Learned estimates of DFT results (not first-principles results)

crystal, symmetry, system, method, remark, result
Y7H2O7F5, R3, Fe replacing Y (Fe_Y), ML-HSE06 hybrid DFT, further charges may be stable, (+1/0) CTL above the VBM 0.80 eV
Co(0001)–VSi-terminated A15-type V3Si(001) interface, -, -, ML-r²SCAN+rVV10, this method failed a lab check, reversible work per unit area to separate the interface into two free surfaces 4.42 J m⁻²